| Formula | Symmetry | System | Method | Surface energy [J/m²] |
|---|---|---|---|---|
| Ag3Si3Ti10 (0001) | P-62m | - | ML-r²SCAN | 1.81 |
| Cu6Ga5In4Pd18Pt12 (12-30) | P-6 | - | ML-r²SCAN | 1.51 |
| ordered Cs0.25Rb0.25Na0.5I (001) | P2/m | - | ML-r²SCAN | 0.13 |
| O6Pt2V (111) | P4_2/mnm | - | ML-r2SCAN+U | 1.50 |
| LaORuSi (001) | P4/nmm | - | ML-r²SCAN | 1.00 |
| AuK6O6Sr2 (010) | P2_1/c | - | ML-r²SCAN | 0.45 |
| BaF4MoO2 (011) | P1 | - | ML-r2SCAN+rVV10 | 0.40 |
| Mo2Ni3O11Se (100) | P-1 | - | ML-r2SCAN+U | 0.59 |
| F5NOSeY (001) | Pnma | - | ML-r2SCAN+rVV10 | 0.36 |
| Ba6CaSr8 (10-10) | P3 | - | ML-r²SCAN | 0.33 |
| ZrNiZn4 | Pmma | (103) surface | ML-r²SCAN | 1.61 |
| LaZn2 (111) | Fd-3m | - | ML-r²SCAN | 0.93 |
| ScTe2 (011) | Immm | - | ML-r2SCAN+rVV10 | 0.39 |
| Cu2Se2Sr (0001) | P-3m1 | - | ML-r²SCAN | 0.33 |
| Na2Sb (01-12) | P-3m1 | - | ML-r2SCAN+rVV10 | 0.39 |
| K8Cu16V7SnSe32 | P1 | (100) surface | ML-r2SCAN+rVV10 | 0.31 |